ML estimates for possibly hypothetical materials

A C atom occupying an O lattice site (C_O) in tribarium silicate (Ba₃SiO₅) [I4/mcm, tetragonal] was studied in ML-HSE06 (remark: further charges may be stable), where its transition level above valence band (+1/0) equals 1.40 eV. A Pr atom occupying a Sr lattice site (Pr_Sr) in AlN₃Sr₃ [P6₃/m, hexagonal] was studied in ML-HSE06 (remark: further charges may be stable; 4f levels left out), where its transition level above valence band (+1/0) equals 1.53 eV.